BaCu2GeSe4 (P3121), vanadium on the germanium site
functional: ML-r2SCAN+rVV10 with HSE06 band edges
remark: further charges may be stable
transition level above valence band (+1/0): 0.39 eV

H3LiNO3P (P63), nitrogen self-interstitial
functional: ML-r2SCAN with HSE06 band edges
remark: further charges may be stable
transition level above valence band (+1/0): 2.28 eV

HgRh2Se4 (Fd-3m), fluorine on the selenium site
functional: ML-r2SCAN with HSE06 band edges
remark: further charges may be stable
transition level above valence band (+1/0): 0.90 eV

O6Sr3W (P21/c), hydrogen interstitial defect
functional: ML-DD-RSH-CAM
remark: further charges may be stable
transition level above valence band (+1/0): 4.75 eV

Ag6Mo10O33 (P-1), fluorine on the oxygen site
functional: ML-HSE06
remark: further charges may be stable
transition level above valence band (+1/0): 2.09 eV

ClOPr (P4/nmm), oxygen-on-chlorine antisite
functional: ML-r2SCAN+rVV10 with HSE06 band edges
remark: further charges may be stable; 4f levels left out
transition level above valence band (+1/0): 1.84 eV

Ag2Al2S3Te (C2), germanium on the aluminum site
functional: ML-DD-RSH-CAM
remark: further charges may be stable
transition level above valence band (+1/0): 2.11 eV

In2MgO6Sn (Pcca), carbon on the oxygen site
functional: ML-HSE06
remark: further charges may be stable
transition level above valence band (+1/0): 2.85 eV

CsBr·2H2O (P21/c), hydrogen-site vacancy
functional: ML-r2SCAN+rVV10 with HSE06 band edges
remark: further charges may be stable
transition level above valence band (+1/0): 1.46 eV

Cu2KNbSe4 (Ama2), magnesium on the copper site
functional: ML-HSE06
remark: further charges may be stable
transition level above valence band (+1/0): 1.50 eV

K3TaSe4 (Pnma), W on Ta's site
functional: ML-r2SCAN+rVV10 with HSE06 band edges
remark: further charges may be stable
transition level above valence band (+1/0): 1.67 eV

Ba3O7Sr4 (Immm), vanadium on the strontium site
functional: ML-DD-RSH-CAM
remark: further charges may be stable
transition level above valence band (+1/0): 4.08 eV

CsN4O2Pa3 (C2/c), cesium-site vacancy
functional: ML-r2SCAN with HSE06 band edges
remark: further charges may be stable
transition level above valence band (+1/0): 0.28 eV

As4GeMg2Si (I-4), germanium-site vacancy
functional: ML-HSE06
remark: further charges may be stable
transition level above valence band (+1/0): 0.58 eV

Ca2GaS5Sc (Cmc21), titanium on the scandium site
functional: ML-r2SCAN with HSE06 band edges
remark: further charges may be stable
transition level above valence band (+1/0): 1.67 eV

C6H4CsNO3 (P21/c), sulfur on the oxygen site
functional: ML-r2SCAN+rVV10 with HSE06 band edges
remark: further charges may be stable
transition level above valence band (+1/0): 0.65 eV

La2(HPO3)3·H2O (C2/c), fluorine on the oxygen site
functional: ML-DD-RSH-CAM
remark: further charges may be stable
transition level above valence band (+1/0): 6.09 eV

Mn2GeSe4 (Pnma), Se on Ge's site
functional: ML-HSE06
remark: further charges may be stable
transition level above valence band (+1/0): 0.34 eV

YSc2N3 (P-3m1), Co on Y's site
functional: ML-HSE06
remark: further charges may be stable
transition level above valence band (+1/0): 0.01 eV

GeLiO4Sc (P4122), germanium self-interstitial
functional: ML-HSE06
remark: further charges may be stable
transition level above valence band (+1/0): 4.20 eV

Ce2PuS6 (Immm), sulfur-on-cerium antisite
functional: ML-r2SCAN+rVV10 with HSE06 band edges
remark: further charges may be stable
transition level above valence band (+1/0): 0.44 eV

bixbyite-type Bi2O3, lead on the bismuth site
functional: ML-r2SCAN with HSE06 band edges
remark: further charges may be stable
transition level above valence band (+1/0): 0.83 eV

C14H10BrNS (P-1), silicon on the hydrogen site
functional: ML-r2SCAN with HSE06 band edges
remark: further charges may be stable
transition level above valence band (+1/0): 1.17 eV

ScWN3 (P21/m), W on N's site
functional: ML-r2SCAN with HSE06 band edges
remark: further charges may be stable
transition level above valence band (+1/0): 2.28 eV